compound	space group	system	method	remark	result
Ag$_{2}$HfTa$_{4}$	Ama2	-	ML-r2SCAN	-	interband contribution to ε$_{2}$ at 1.5 eV 33.4
B$_{2}$DyLi$_{3}$O$_{6}$	P2$_{1}$/c	-	ML-r2SCAN + SOC	-	spin-splitting coefficient α for conduction electrons 0.0000 eV Å
Hf$_{4}$Mn$_{2}$Pt$_{6}$SiZr	P4mm	-	ML-r2SCAN	-	cohesion energy calculated with SO coupling 6.09 eV/atom
Sc$_{2}$SnV$_{3}$	P$\bar{3}$m1	-	ML-r2SCAN	-	solar energy absorption of an opaque layer 48.4 %
Pnma GeS(001) on P4/mmm Ca3BN3(110)	-	-	ML-r2SCAN+rVV10	-	shortest nearest-neighbour distance across the interface 1.87 Å
rubidium tetraiodozincate	Pnma	-	ML-r2SCAN and r2SCAN+rVV10	-	ε$_{ion}$ 3.39
AsCu$_{3}$Te$_{3}$	P6$_{3}$/m	-	ML-r2SCAN	-	reflectivity (450 nm) 46.2 %
Pr4Sm2P3Ir3	P-43m	-	ML-r2SCAN+rVV10	-	unscreened plasma energy of the conduction electrons 1.94 eV
Fe$_{9}$Ni$_{7}$	Pm$\bar{3}$m	-	ML-r2SCAN	-	magnitude of the spin polarisation of the Fermi-level density of states 65.6 %
La$_{14}$O$_{45}$Ti$_{12}$	P312	-	ML-r2SCANh	-	density 5.99 g cm⁻³
As$_{2}$BaSr$_{2}$	F$\bar{4}$3m	-	ML-r2SCAN	-	E$_{g}$ (r2SCAN, no SOC) 1.76 eV
Fm-3m CaTe(100) on I41/a SrWO4(001)	-	-	ML-r2SCAN+rVV10 with HSE06 band edges	-	conduction band step from SrWO$_{4}$ to CaTe 0.13 eV
LuO$_{6}$Si$_{2}$	P2$_{1}$/c	-	ML-r2SCAN+U	-	m$_{e}$*[001] 11.6 m_e
Ag$_{2}$GaPt$_{2}$	C2/m	-	ML-r2SCAN	-	DOS at E$_{F}$ 0.312 per eV per atom
O$_{6}$ScSn$_{2}$V	R3	-	ML-r2SCAN+U	-	magnetization M 0.031 μB/atom
Ca$_{5}$F$_{24}$In$_{3}$Na$_{3}$Sr	P2$_{1}$/c	at a temperature of 300 K	ML-r2SCAN+U	-	median group velocity of heat-carrying phonons 2.39 km/s
AlGaMgZn$_{2}$	I4/mmm	-	ML-r2SCAN	-	interband contribution to ε$_{2}$ at 3 eV 16.9
B$_{3}$HfMg$_{3}$Ru$_{4}$Ti	I4$_{1}$22	-	ML-r2SCAN	-	interband contribution to ε$_{2}$ at 1.25 eV 22.0
La3Hf2O	Cmce	-	ML-r2SCAN	-	visible light transmission (VLT) through a 10 nm film 23.3 %
In$_{6}$TiZr$_{5}$	Cmmm	-	ML-r2SCAN	-	single-crystal elastic constant C44 83.4 GPa
amorphous As52B48 oxynitride with 11% N	-	-	ML-r2SCAN+rVV10	a learned potential made the glass	mean coordination of the cations 3.82
CuIrPdS$_{4}$	Imma	-	ML-r2SCAN	-	single-crystal elastic constant C66 40.8 GPa
Bi$_{3}$GeLa$_{6}$S$_{2}$	C2/m	-	ML-r2SCAN+rVV10	-	reflectivity (450 nm) 35.6 %
C$_{19}$H$_{16}$N$_{4}$O	Cc	-	ML-r2SCAN+rVV10	-	predicted min. direct gap 2.87 eV